Surrogate-model predictions

Compound & Symmetry & Case & Theory & Result \\
\hline
bixbyite indium oxide & - & F$_{O}$–Ag$_{In}$ pair & ML-estimated HSE06 & pairing energy (neutral defects, isolated defects minus complex) 2.33 eV \\
gallium phosphide (GaP) & - & Fe$_{Ga}$–Al$_{Ga}$ pair & ML-predicted HSE06 & pairing energy (Al$_{Ga}^{0}$ + Fe$_{Ga}^{0}$ → (Al$_{Ga}$-Fe$_{Ga}$)$^{0}$, isolated defects minus complex) 0.05 eV \\
IGZO (InGaZnO$_{4}$) & P2/m, no. 10 & Na$_{i}$–B$_{In}$ pair, an ordered alloy & ML-HSE06 & pairing energy (B$_{In}^{0}$ + Na$_{i}^{+}$ → (B$_{In}$-Na$_{i}$)$^{+}$, isolated defects minus complex) 0.53 eV \\
beta-gallium oxide & C2/m, no. 12 & Cu$_{Ga}$–Be$_{Ga}$ pair & surrogate HSE06 & pairing energy (Be$_{Ga}^{+}$ + Cu$_{Ga}^{+}$ → (Be$_{Ga}$-Cu$_{Ga}$)$^{2+}$, isolated defects minus complex) 0.4 eV \\
monoclinic zirconia & - & Zn$_{Zr}$–La$_{Zr}$ pair & ML-estimated HSE06 & pairing energy (La$_{Zr}^{-}$ + Zn$_{Zr}^{2-}$ → (La$_{Zr}$-Zn$_{Zr}$)$^{3-}$, isolated defects minus complex) 0.01 eV \\
h-boron nitride & P6$_{3}$/mmc, no. 194 & N$_{B}$–Ba$_{B}$ pair & estimated HSE06 & pairing energy (Fermi energy at the conduction band edge, isolated defects minus complex) 1.41 eV \\
α-alumina & R-3c, no. 167 & Cu$_{i}$–C$_{Al}$ pair & ML-predicted HSE06 & pairing energy (C$_{Al}^{3-}$ + Cu$_{i}^{+}$ → (C$_{Al}$-Cu$_{i}$)$^{2-}$, isolated defects minus complex) 4.01 eV \\
4H-silicon carbide & - & Sc$_{C}$–B$_{C}$ pair & ML-predicted HSE06 & pairing energy (B$_{C}^{-}$ + Sc$_{C}^{0}$ → (B$_{C}$-Sc$_{C}$)$^{-}$, isolated defects minus complex) 0.51 eV \\
zinc-blende InP & F-43m & As on P's site next to Fe on In's site & ML-estimated HSE06 & pairing energy (neutral defects, isolated defects minus complex) 0.2 eV \\
germanium (Ge) & - & N$_{i}$–Al$_{Ge}$ pair & ML-HSE06 & pairing energy (neutral defects, isolated defects minus complex) 1.32 eV \\
gallium nitride (GaN) & - & La$_{Ga}$–Hf$_{Ga}$ pair & surrogate HSE06 & pairing energy (Hf$_{Ga}^{+}$ + La$_{Ga}^{0}$ → (Hf$_{Ga}$-La$_{Ga}$)$^{+}$, isolated defects minus complex) 0.12 eV \\
hafnium oxide (HfO$_{2}$) & Pca2$_{1}$, no. 29 & W$_{Hf}$–As$_{Hf}$ pair & ML-predicted HSE06 & pairing energy (Fermi energy at mid-gap, isolated defects minus complex) 0.22 eV \\
zinc oxide (ZnO) & - & v$_{Zn}$–Be$_{Zn}$ pair & estimated HSE06 & pairing energy (Fermi energy at the conduction band edge, isolated defects minus complex) 0.18 eV \\
cubic yttrium oxide & Ia-3, no. 206 & Be$_{i}$–As$_{O}$ pair & ML-estimated HSE06 & pairing energy (As$_{O}^{+}$ + Be$_{i}^{2+}$ → (As$_{O}$-Be$_{i}$)$^{3+}$, isolated defects minus complex) -0.04 eV \\
2H-molybdenum disulfide & - & Fe$_{i}$–Be$_{Mo}$ pair & ML-predicted HSE06 & pairing energy (Be$_{Mo}^{3-}$ + Fe$_{i}^{+}$ → (Be$_{Mo}$-Fe$_{i}$)$^{2-}$, isolated defects minus complex) 2.17 eV \\
2H-WSe2 & P63/mmc & Nb on W's site next to Nb on W's site & ML-estimated HSE06 & pairing energy (neutral defects, isolated defects minus complex) -0.16 eV \\